* As1 Ca2 O12 W2 Y1 (space group I4₁/a, #88): ML-HSE06 predicted band gap 5.5 eV
* Ce3AsS3 (space group P213): ML-HSE06 predicted band gap 2.0 eV
* LiBiB9 (space group C2/m): ML-DD-r²SCANH predicted band gap 1.6 eV
* Ba4 Mg6 P18 Sn3 Te3 (space group I-4, #82): ML-DD-RSH-CAM with spin-orbit coupling predicted band gap 1.7 eV
* Cl3 Li1 S1 Ti1 (space group P2/m, #10): ML-DD-RSH-CAM with spin-orbit coupling predicted band gap 2.6 eV
* Sc5Ta15C14Se2 (space group Cc): ML-HSE06 predicted band gap 0.0 eV
* KNbB2O6 (space group Cmc21): ML-HSE06 predicted band gap 5.0 eV
* Na3Zn2Y3S8 (space group P-4): ML-DD-r²SCANH with spin-orbit coupling predicted band gap 3.6 eV
* B16 Ir1 Sc4 V3 (space group Pm, #6): ML-HSE06 predicted band gap 0.0 eV
* K3NaZr2Te6 (space group C2/m): ML-HSE06 predicted band gap 1.4 eV
* C₁₇H₂₆N₂O₉ (space group P1, #1): ML-HSE06 predicted band gap 5.3 eV
* magnesium metatitanate (space group P1, #1): ML-HSE06 predicted band gap 4.9 eV
* Br4 In1 K2 Rb1 (space group P2/m, #10): ML-HSE06 predicted band gap 3.9 eV
* Fe1 Hf3 P6 S24 Zr2 (space group P1, #1): ML-HSE06 predicted band gap 1.8 eV
* K4GaH5Se (space group I41/amd): ML-HSE06 predicted band gap 4.3 eV
* Cl3 H1 O2 Sn2 (space group P2₁/c, #14): ML-HSE06 predicted band gap 4.0 eV